Surrogate-model predictions

ZrB2(11-20) (P6/mmm) grown on Sr3V2O8(01-12) (R-3m) by ML-predicted r2SCAN+rVV10 (remark: this method failed a lab check: work of separation) -> ideal work of separation 1.96 J m⁻²
BaNbO3(100) (Pm-3m) grown on ZrO2(001) (P42/nmc) by ML-predicted r2SCAN+rVV10 (remark: this method failed a lab check: work of separation) -> ideal work of separation 1.28 J m⁻²
ScNi2(100) (Fd-3m) grown on ZrN(100) (Fm-3m) by ML-predicted r2SCAN+rVV10 -> ideal work of separation 2.58 J m⁻²
Os(10-11) (P63/mmc) grown on Rb2Se(110) (Fm-3m) by ML-predicted r2SCAN+rVV10 (remark: this method failed a lab check: work of separation) -> ideal work of separation 1.21 J m⁻²